# Neural-network predictions for known or invented materials (not first-principles results)

According to ML-HSE06 + spin-orbit coupling, In0.4375Al0.5625As0.25P0.75/Ga0.375Al0.625As, strained to GaAs (110) has a predicted second layer's gap of 1.93 eV.
According to ML-HSE06 + spin-orbit coupling, Ga0.875In0.125As/Ga0.625In0.375P, strained to AlAs0.125P0.875 (001) has a predicted second layer's gap of 2.02 eV.
According to ML-HSE06 + spin-orbit coupling, Ga0.3125In0.6875As/Al0.6875Ga0.3125As0.375P0.625, strained to CdS0.4375Se0.5625 (110) has a predicted second layer's gap of 1.02 eV.
According to ML-HSE06 + spin-orbit coupling, In0.125Al0.5625Ga0.3125N/Al0.625Ga0.375N on GaN(0001) has a predicted second layer's gap of 4.29 eV.
At the ML-HSE06 + spin-orbit coupling level, Cd0.9375Zn0.0625Te/MgTe, strained to CdS0.5Te0.5 (001) shows a predicted second layer's gap of 2.88 eV.
According to ML-HSE06 + spin-orbit coupling, Ga0.5Al0.5As/InP0.625As0.375, strained to GaAs (001) has a predicted second layer's gap of 0.99 eV.
At the ML-HSE06 + spin-orbit coupling level, Ge0.9375Sn0.0625/MgS0.875Te0.125 on GaAs(110) shows a predicted second layer's gap of 3.42 eV.
According to ML-HSE06 + spin-orbit coupling, GaN/Ga0.8125In0.1875N, strained to Al0.1875Ga0.8125N (0001) has a predicted second layer's gap of 2.44 eV.
At the ML-HSE06 + spin-orbit coupling level, GaP0.0625As0.9375/Ga0.75In0.25P, strained to InP (001) shows a predicted second layer's gap of 1.19 eV.
At the ML-HSE06 + spin-orbit coupling level, In0.25Ga0.75As0.625Sb0.375/In0.25Ga0.75As0.0625Sb0.9375, strained to GaSb (001) shows a predicted second layer's gap of 0.361 eV.
At the ML-HSE06 + spin-orbit coupling level, In0.25Al0.125Ga0.625As/Ga0.625In0.375P, strained to In0.5625Al0.4375As (001) shows a predicted second layer's gap of 1.22 eV.
According to ML-HSE06 + spin-orbit coupling, Al0.1875Ga0.8125Sb/In0.75Al0.1875Ga0.0625As0.75Sb0.25 on In0.875Al0.125As(001) has a predicted second layer's gap of 0.472 eV.
At the ML-HSE06 + spin-orbit coupling level, AlP0.3125As0.6875/GaSb0.375As0.625, strained to GaP (001) shows a predicted second layer's gap of 0.70 eV.
According to ML-HSE06 + spin-orbit coupling, CdSe0.625S0.375/GaSb, strained to InAs (001) has a predicted second layer's gap of 0.615 eV.
According to ML-HSE06 + spin-orbit coupling, GaSb0.625P0.375/Al0.25Ga0.75As0.8125Sb0.1875, strained to InAs (001) has a predicted second layer's gap of 0.486 eV.
According to ML-HSE06 + spin-orbit coupling, AlAs0.4375Sb0.5625/GaAs0.625Sb0.375 on GaP0.3125Sb0.6875(001) has a predicted second layer's gap of 0.598 eV.
According to ML-HSE06 + spin-orbit coupling, Ga0.625Al0.375As/In0.125Ga0.875As0.875P0.125, strained to InAs (001) has a predicted second layer's gap of 0.330 eV.
According to ML-HSE06 + spin-orbit coupling, Ga0.875In0.125As/ZnTe, strained to ZnTe (001) has a predicted second layer's gap of 1.95 eV.
According to ML-HSE06 + spin-orbit coupling, In0.1875Al0.125Ga0.6875As/In0.0625Ga0.9375Sb on InP(001) has a predicted second layer's gap of 0.561 eV.
According to ML-HSE06 + spin-orbit coupling, GaP0.5625As0.4375/GaP0.875As0.125, strained to GaAs (001) has a predicted second layer's gap of 1.58 eV.
At the ML-HSE06 + spin-orbit coupling level, Al0.125Ga0.875As0.0625P0.9375/Sn0.125Ge0.875, strained to In0.375Al0.3125Ga0.3125P (110) shows a predicted second layer's gap of 0.239 eV.
According to ML-HSE06 + spin-orbit coupling, In0.125Al0.3125Ga0.5625Sb/In0.6875Ga0.3125Sb on InAs(001) has a predicted second layer's gap of 0.169 eV.
At the ML-HSE06 + spin-orbit coupling level, Zn0.1875Mg0.8125Te/MgSe0.25Te0.75 on GaSb(001) shows a predicted second layer's gap of 2.72 eV.
According to ML-HSE06 + spin-orbit coupling, Ga0.6875In0.3125Sb/In0.4375Ga0.5625As0.375Sb0.625, strained to InP (001) has a predicted second layer's gap of 0.334 eV.